Surrogate-model predictions

compound  functional  remark  separation work [J/m2]
TiAl₃ (001)/ErMg (111) stack  ML-r²SCAN+rVV10  -  2.66
Pm-3m CsPbF3(100) on I-42d SiO2(100)  ML-r²SCAN+rVV10  -  1.03
P63/mmc BaAgSb(10-12) on Pnma BaBr2(101)  ML-r²SCAN+rVV10  -  0.72
Pnma SrRuO3(010) on I4/mmm In(101)  ML-r²SCAN+rVV10  -  1.75
ZrGe (001)/SrTl (110) stack  ML-r²SCAN+rVV10  -  1.44
P63/mmc Os(0001) on P63mc InN(0001)B  ML-r²SCAN+rVV10  this method failed a lab check: work of separation  3.09
Co₂MnSn (111)/ScTe (101̄3) stack  ML-r²SCAN+rVV10  -  2.99
Gd₂BiO₂ (001)/Pa (110) stack  ML-r²SCAN+rVV10  -  3.09
Ni (100)/IrO₂ (110) stack  ML-r²SCAN+rVV10  -  2.9
NbRh₃ (110)/Mo (111) stack  ML-r²SCAN+rVV10  -  5.43
SrMoO₄ (001)/hexagonal Si₃N₄ (0001) stack  ML-r²SCAN+rVV10  -  2.15
Ir (111)/CaAgP (101̄0) stack  ML-r²SCAN+rVV10  this method failed a lab check: work of separation  3.27
TiRu (100)/SrCl₂ (111) stack  ML-r²SCAN+rVV10  this method failed a lab check: work of separation  0.75
Rh (110)/Mg₃Nb₆O₁₁ (112̄0) stack  ML-r²SCAN+rVV10  this method failed a lab check: work of separation  2.58
Pd₃Te₂ (010)/Ir (110) stack  ML-r²SCAN+rVV10  -  3.6
Pm-3m HoRh(100) on Fm-3m TaC(100)  ML-r²SCAN+rVV10  -  3.2